ML estimates for possibly hypothetical materials:

ML-HSE06 hybrid DFT run on Zn₂GdH₇ (P4₁2₁2, No. 92) finished: estimated electronic band gap = 3.24 eV
ML-G0W0 with spin-orbit coupling run on Al₂LiSbO₆ (R3, No. 146) finished: estimated electronic band gap = 6.65 eV
ML-DD-RSH-CAM with spin-orbit coupling run on ZnBa₂Se₃ (Pnma, No. 62) finished: estimated electronic band gap = 3.04 eV
ML-HSE06 hybrid DFT run on NdSi₆InGe₄Te₁₅ (P3, No. 143) (remark: 4f levels left out) finished: estimated electronic band gap = 1.14 eV
ML-HSE06 hybrid DFT run on Fr₉BiPH₁₈Ir₄ (P4, No. 75) finished: estimated electronic band gap = 1.29 eV
ML-HSE06 hybrid DFT run on Mg₅CuO₆ (C2/m, No. 12) finished: estimated electronic band gap = 3.39 eV
ML-HSE06 hybrid DFT run on TiLuLa₃Te₂S₆ (C2/c, No. 15) finished: estimated electronic band gap = 1.16 eV
ML-G0W0 with spin-orbit coupling run on CsSbI₂O (P1̄, No. 2) finished: estimated electronic band gap = 3.87 eV
ML-HSE06 hybrid DFT run on In(MoO4)(OH) (C2/c) finished: estimated electronic band gap = 4.60 eV
ML-GW (G0W0@r²SCAN) run on Au₂Ca₄BaO₈ (I4/mmm, No. 139) finished: estimated electronic band gap = 3.31 eV
ML-HSE06 hybrid DFT run on NH4RbSO4 (Pnma) finished: estimated electronic band gap = 7.03 eV
ML-HSE06 hybrid DFT run on Nb₄Sr₈NaGeBO₂₂ (C2/c, No. 15) finished: estimated electronic band gap = 4.56 eV
ML-HSE06 hybrid DFT run on SnCs₄I₆ (Pbam, No. 55) finished: estimated electronic band gap = 3.42 eV
ML-HSE06 hybrid DFT run on CaCdSi (F-43m) finished: estimated electronic band gap = 0.62 eV
ML-HSE06 hybrid DFT run on Ni₇Te₁₂ (P6̄, No. 174) finished: estimated electronic band gap = 0.00 eV
ML-HSE06 hybrid DFT run on AlCoNbLi (F4̄3m, No. 216) finished: estimated electronic band gap = 1.09 eV
ML-HSE06+D3 run on CaMg2BI3N2 (C2/c) finished: estimated electronic band gap = 4.30 eV
ML-HSE06 hybrid DFT run on PbFr₂Rb₂Br₆ (C2/m, No. 12) finished: estimated electronic band gap = 4.47 eV
ML-HSE06 hybrid DFT run on BaSrAl8Sb4O24 (Aea2) finished: estimated electronic band gap = 4.98 eV
ML-HSE06 hybrid DFT run on Si₁₅H₉BrCoO₃ (P1̄, No. 2) finished: estimated electronic band gap = 1.72 eV
ML-HSE06 hybrid DFT run on Bi₂Zr₃Sb (Immm, No. 71) finished: estimated electronic band gap = 0.00 eV
ML-HSE06 hybrid DFT run on Sn₂GaLiP₄ (I4̄2m, No. 121) finished: estimated electronic band gap = 1.60 eV
ML-HSE06 hybrid DFT run on V2Ba3Ti(PO4)6 (R3) finished: estimated electronic band gap = 2.96 eV
ML-HSE06 hybrid DFT run on Bi₂Sr₄Se (Pbam, No. 55) finished: estimated electronic band gap = 0.73 eV